Machine-learning estimates, not calculations

1. LaPb3 (110) (Pm-3m) covered by vanadium aluminum carbide (0001) (P63/mmc): estimated r2SCAN+rVV10 W_sep 2.75 J m⁻²
2. AuSn4 (110) (Ccce) covered by silver subfluoride (10-10) (P-3m1): estimated r2SCAN+rVV10 W_sep 1.35 J m⁻²
3. magnesium fluoride (100) (P42/mnm) covered by BiAlO3 (11-20) (R3c): estimated r2SCAN+rVV10 W_sep 1.66 J m⁻²
4. Pnma PtSi(011) on I-42d AgGaS2(103): estimated r2SCAN+rVV10 (remark: this method failed a lab check: work of separation) W_sep 1.42 J m⁻²
5. cadmium metaarsenate (10-12) (P-31m) covered by MgCu2 (100) (Fd-3m): estimated r2SCAN+rVV10 (remark: this method failed a lab check: work of separation) W_sep 2.84 J m⁻²
6. Ba2ZrO4 (110) (I4/mmm) covered by zirconium monotelluride (10-10) (P-6m2): estimated r2SCAN+rVV10 (remark: this method failed a lab check: work of separation) W_sep 0.56 J m⁻²
7. diplatinum silicide (112) (I4/mmm) covered by tantalum phosphide (101) (I41md): estimated r2SCAN+rVV10 W_sep 2.77 J m⁻²
8. cadmium sulfide (11-20) (P63mc) covered by Nb3B2 (100) (P4/mbm): estimated r2SCAN+rVV10 (remark: this method failed a lab check: work of separation) W_sep 2.16 J m⁻²